Output of a DFT surrogate.

| Formula | Space group | System | Theory | Remark | Result |
|---|---|---|---|---|---|
| Na(110) [Im-3m]/PaIr3(100) [Pm-3m] stack | - | - | ML-r2SCAN+rVV10 | this method failed a lab check | work of interfacial separation 2.03 J m-2 |
| monoclinic Ti2Pd6Au | Pc | - | ML-r2SCAN | - | bulk modulus 186 GPa |
| amorphous Si24.8Mg8.7Ti5.9O41.8N18.8 | - | - | ML-r2SCAN | a learned potential made the glass | ΔE_form -2.32 eV per atom |
| trigonal S3Ga2Sn4 | P-3m1 | (10-12) face | ML-r2SCAN | - | workfunction 4.36 eV |
| monoclinic SrCaC4S4N4 | Cm | N-on-S antisite defect | ML-HSE06 | further charges may be stable | ε(0/1+) − E_v 0.73 eV |
| rhombohedral LaMoO3 | R-3 | - | ML-r2SCAN+U, with HSE06's ε∞ | - | static dielectric constant 17.2 |
| triclinic strontium hydrogen selenite | P-1 | - | ML-r2SCAN+rVV10 | - | m_h 4.9 mₑ |
| NbHfN2 | Pmmn | - | ML-r2SCAN | - | r2SCAN plasma frequency 5.57 eV |
| rhombohedral Tm9Hf3MgGe3N16 | R3 | - | ML-PBEsol | - | intrinsic resistivity at 300 K 49 micro-ohm cm |
| Ga0.4375In0.5625As/MgSe heterostructure, coherently strained to (001)-oriented InP | - | - | ML-HSE06 + SOC | this method failed a lab check | valence-band edge of In0.5625Ga0.4375As above that of MgSe 1.83 eV |
| BL V3Br8 | - | - | ML-r2SCAN+rVV10 | this method failed a lab check | interlayer separation energy 0.215 J m-2 |
| amorphous B-Te-La-O (cation ratio B:Te:La = 64:23:13) | - | - | ML-r2SCAN+rVV10 | a learned potential made the glass | elastic modulus 47.6 GPa |
| orthorhombic La2IrPd | Amm2 | - | ML-r2SCAN | - | modulus of elasticity in shear 21.1 GPa |
| Sc10Si2Te5Se5 | R-3m | - | ML-r2SCAN | without LO-TO splitting | top zone-centre optical mode 339 cm^-1 |
| rhombohedral copper scandium oxide | R-3m | - | ML-r2SCAN | without LO-TO splitting | top zone-centre optical mode 703 cm^-1 |
| tetragonal La3Cu2Ga | P4/mmm | - | ML-r2SCAN | - | bulk modulus 56 GPa |